Rough figures, taken from calculations and perturbed at random

approximate HSE06 predicts that Hf on In's site next to interstitial F in bixbyite In2O3 (Ia-3) (remark: Hf_In–F_i can rearrange into a lower defect; F_i(+1) can rearrange into a lower defect; F_i can rearrange into a lower defect) has a binding energy (energy cost of separating the pair) for Fermi level at the host's own trapped hole's level of 0.36 eV.
approximate HSE06 gives the S-P pair (SC–PSi) in 4H-silicon carbide a binding energy (energy cost of separating the pair) for P(Si)^{+1} + S(C)^{+2} ⇌ (P(Si)-S(C))^{+3} of -1.34 eV.
approximate HSE06 predicts that the H-Mg pair (H(i)–Mg(Hf)) in HZO (Pc) (alloy in an ordered configuration) (remark: the host may rearrange around Mg_Hf–H_i(+2); a lower state of Mg_Hf–H_i(+2) may be missing; the host may rearrange around Mg_Hf(+1); a lower state of Mg_Hf(+1) may be missing) has a binding energy (energy cost of separating the pair) for Mg(Hf)^{+1} + H(i)^{+1} ⇌ (Mg(Hf)-H(i))^{+2} of 0.9 eV.
approximate HSE06 predicts that the Zr-Hf pair (ZrAl–HfAl) in 2H-aluminum nitride has a binding energy (energy cost of separating the pair) for Hf(Al)^{+1} + Zr(Al)^{0} ⇌ (Hf(Al)-Zr(Al))^{+1} of 0.64 eV.